These calculated values have been blurred a little, so none is exact.

In the case of 4H SiC(11-20) on F-43m BN(100), the valence offset (film less substrate) from approximate r2SCAN+rVV10 with HSE06 band edges is about 0.31 eV.
If you need the hole barrier from the lower sheet into the upper for PtSSe/PdS₂ bilayer (remark: this method failed a lab check: barrier for holes), approximate r2SCAN+rVV10 with HSE06 band edges gives -0.08 eV.
The approximate r2SCAN+rVV10 with HSE06 band edges data give the electron barrier from the lower sheet into the upper for ZrNI on Bi2Te2Se as 1.20 eV.
Estimated transition level above valence band (+1/0) for the Si_In–Zn_In pair in bixbyite In₂O₃ (approximate HSE06 hybrid DFT): 1.24 eV.
Applied to monolayer Sb2Te3 on Tl(0001) (remark: this method failed a lab check: a barrier's change between two contacts, against spectra), approximate r2SCAN+rVV10 with HSE06 band edges gives the hole barrier as 1.04 eV.
The approximate HSE06 hybrid DFT number for the transition level above valence band (0/-2) of the S_O–Sr_Hf pair in monoclinic HfO₂ is about 2.27 eV.
Our approximate r2SCAN+rVV10 with HSE06 band edges estimate of the valence offset (film less substrate) for P63mc CdSe(10-10) on Pnma Cs2S(101) is about -1.28 eV.
Approximate HSE06 hybrid DFT | the Li_Ga–Mn_Ga pair in α-GaN | binding energy (positive if they attract) (between neutral defects) | 1.7 eV
Density functional theory with approximate r2SCAN (Ansatz, relaxing) puts the segregation energy per defect for the Ir Σ3(111) grain boundary with P substituted at the loose site (3× supercell) at -0.35 eV.
In the case of the C_O–F_O pair in ferroelectric orthorhombic HfO₂ (remark: the host may rearrange around C_O–F_O(+5); C_O–F_O(+5) may not be converged), the transition level above valence band (+5/+4) from approximate r2SCAN meta-GGA is about 1.78 eV.
In approximate HSE06 hybrid DFT, the metastable transition level below conduction band (-1/-2) associated with the La_Hf–Fᵢ pair in baddeleyite-type HfO₂ is about 4.12 eV.
The value we adopt for the approximate r2SCAN meta-GGA valence band offset (Si0.5Ge0.5 less Si) of the interface of Si0.5Ge0.5 on Si(001) (remark: the alloy is an ordered stand-in) is 0.6 eV.
Approximate HSE06 hybrid DFT | S diffusing interstitially in Ge (Fd3̄m, #227, diamond-cubic, q=0) | migration barrier (in all three dimensions) | 1.14 eV
For the Ir Σ9(221) GB with two H interstitials (sites 1 and 3), the segregation energy per defect expected from approximate r2SCAN meta-GGA is about -0.5 eV.
